# Machine-learning estimates for possibly hypothetical materials

Sn2B2O7 (Fd-3m) / ML-r2SCAN / electron polaron binding: 118 meV
SrLaAgTe2S (Cmcm) / ML-r2SCAN+rVV10 and r2SCAN / electron polaron binding: 30 meV
Ca2MgBiSb (Cmc21) / ML-r2SCAN+rVV10 and r2SCAN / electron polaron binding: 15 meV
HfTiO4 (I41md) / ML-r2SCAN / electron polaron binding: 321 meV